Estimates, from a fitted model

# ML-estimated melting point [kelvin]; ML-estimated Debye θ [K]; ML-estimated room-temperature thermal conductivity [W/(m K)]; ML-estimated linear thermal expansion coefficient [10⁻⁶/K]
Cr5Ga3: 1417 446 5.5 14
Yb5Pd4: 1192 163 13.9 17
CrAsB4O10: 1301 611 5.3 5.8
ZnW2Se2S3: 1470 257 5.7 9
LiPrF4: 1150 373 3.71 15
Ca2ZnAs2: 1558 326 2.11 15
K3LaCl6: 939 195 1.04 31
OsZn2: 1501 333 21.1 11